Machine-learning estimates, not calculations

| compound | symmetry | system | functional | result |
|---|---|---|---|---|
| cubic ZnSe | - | Al on Zn's site next to Sn on Zn's site | ML-predicted HSE06 | equilibrium binding energy at mid-gap -0.58 eV |
| α-Al2O3 | R-3c | Ag_Al-Zr_Al complex | ML-predicted HSE06 | complex binding energy, Ag_Al(0) + Zr_Al(+1) → Ag_Al–Zr_Al(+1) 0.48 eV |
| β-Ga2O3 | - | Li_Ga-Nb_Ga complex | surrogate HSE06 | binding energy (positive if they attract) (Li_Ga(-2) + Nb_Ga(+1) → Li_Ga–Nb_Ga(-1)) 1.14 eV |
| wurtzite ZnO | - | Cl on O's site next to Mg on Zn's site | ML-estimated HSE06 | binding energy (positive if they attract) (Cl_O(+1) + Mg_Zn(0) → Cl_O–Mg_Zn(+1)) -0.11 eV |
| cuprite (Cu2O) | - | Cl at an O site paired with a Fe atom occupying a Cu site | surrogate HSE06 | binding energy of the pair in charge state +1 0.27 eV |
| crystalline InGaZnO4, with Ga and Zn ordered in rows | - | I_O-Nb_Zn complex | estimated HSE06 | neutral-state association energy -0.21 eV |
| 2H-WSe2 | P63/mmc | O_Se-O_Se pair | ML-predicted HSE06 | E_B (neutral) 0.16 eV |
| rutile SnO2 | - | Ta-on-Sn substitution adjacent to Ba substituting for Sn | estimated HSE06 | binding energy (attraction positive) for Ba_Sn(-2) + Ta_Sn(+1) → Ba_Sn–Ta_Sn(-1) 1.25 eV |
| cubic InP | F-43m | P on In's site next to interstitial Fe | ML-HSE06 | energy lowering upon pairing, P_In(0) + Fe_i(0) → P_In–Fe_i(0) 0.88 eV |
| 3C-SiC | F-43m | nearest-neighbor pair of O in place of one C atom and F in place of one Si atom | ML-HSE06 | energy lowering upon pairing, F_Si(0) + O_C(+1) → F_Si–O_C(+1) 4.01 eV |
| c-Si | - | Fe atom at an interstitial site beside As on the Si site | estimated HSE06 | neutral binding energy 0.09 eV |
| In0.5Ga0.5As, with In and Ga in alternate (001) planes (the real alloy is mostly random) | - | yttrium on the indium site paired with a gallium vacancy | surrogate HSE06 | pair binding energy at total charge -1 0.18 eV |
| wurtzite GaN | - | Hf on Ga's site next to interstitial Co | estimated HSE06 | binding energy evaluated at the valence band's top -1.05 eV |
| bixbyite Y2O3 | - | nearest-neighbour pair of substitutional Nb on the Y site and the O interstitial | ML-estimated HSE06 | binding energy, neutral complex from neutral partners 5.04 eV |
| hafnon, HfSiO4 | - | complex of a single Si atom replacing Hf and a single K atom replacing Si at nearest-neighbour separation | surrogate HSE06 | defect-pair binding energy for K_Si(-2) + Si_Hf(0) → K_Si–Si_Hf(-2) 2 eV |
| α-quartz SiO2 | - | extra Na atom between lattice sites and the Sc_Si substitutional defect on neighbouring sites | ML-HSE06 | energy released by the reaction Sc_Si(0) + Na_i(+1) → Sc_Si–Na_i(+1) 0.59 eV |
| C | Fd-3m | Zn at a site normally held by C paired with substitutional Ga on the C site at nearest-neighbour distance | ML-estimated HSE06 | charge-neutral pair binding energy 4.05 eV |
| MgO | Fm-3m | one S atom in place of a host O atom immediately neighbouring Ni substituting for Mg | ML-HSE06 | binding energy of the pair in charge state +1 0.93 eV |
| zinc-blende GaP | F-43m | Ca on Ga's site next to interstitial H | ML-estimated HSE06 | complex binding energy, Ca_Ga(-1) + H_i(+1) → Ca_Ga–H_i(0) 1 eV |
| rutile GeO2 | - | nearest-neighbor pair of lithium replacing a germanium atom and a calcium atom occupying a germanium site | ML-predicted HSE06 | binding energy (positive if they attract) (Fermi level at mid-gap) 0.13 eV |
| bixbyite In2O3 | - | complex of gallium substituting for indium and substitutional yttrium on the indium sublattice | surrogate HSE06 | binding energy for E_F pinned at mid-gap 0.04 eV |
| zinc-blende GaSb | - | Lu_Ga-N_i pair | estimated HSE06 | binding energy of the complex formed via Lu_Ga(0) + N_i(+1) → Lu_Ga–N_i(+1) 0.3 eV |
| anatase TiO2 | I41/amd | nearest-neighbor pair of an extra, interstitial Fe atom and a F atom at an interstitial site | ML-predicted HSE06 | binding energy (positive if they attract) (Fermi level at the conduction band's bottom) 0.23 eV |
| m-HfO2 | - | tungsten on the hafnium site next to an extra, interstitial hafnium atom | ML-estimated HSE06 | complex binding energy with E_F at the host's own trapped hole's level -1.47 eV |
| 2H-WS2 | P63/mmc | nearest-neighbour configuration of the B-on-W substitution and the Ti-on-W substitution | ML-predicted HSE06 | binding energy (attraction positive) for B_W(0) + Ti_W(0) → B_W–Ti_W(0) 0.47 eV |
| zinc-blende SiGe | F-43m | N-on-Ge substitution in the first coordination shell of one Au atom in place of a host Ge atom, an ordered alloy | ML-HSE06 | binding energy of the neutral pair 0.93 eV |
| HfZrO4 | Pc | complex of gallium on the zirconium site and substitutional manganese on the hafnium sublattice, an ordered alloy | estimated HSE06 | fixed-charge binding energy (q = +3) 0.23 eV |
| cubic CaF2 | - | complex of sulfur substituting for fluorine and a titanium atom occupying a calcium site | surrogate HSE06 | charge-neutral pair binding energy 3.52 eV |
| ceria (CeO2) | Fm-3m | K_Ce substitution paired with O on the Ce site | surrogate HSE06 | binding energy in the neutral charge state 2.46 eV |
| h-BN | P63/mmc | B in place of one N atom paired with a Li interstitial | ML-estimated HSE06 | binding energy (positive if they attract) (B_N(-1) + Li_i(+1) → B_N–Li_i(0)) 1.84 eV |
| germanium | - | nearest-neighbor pair of a Na interstitial and a N atom occupying a Ge site | ML-estimated HSE06 | binding energy with pair and constituents neutral 1.28 eV |
| w-AlN | - | nearest-neighbor pair of gallium in place of one aluminum atom and an As_Al substitution | estimated HSE06 | binding energy at E_F = the conduction band's bottom 0.09 eV |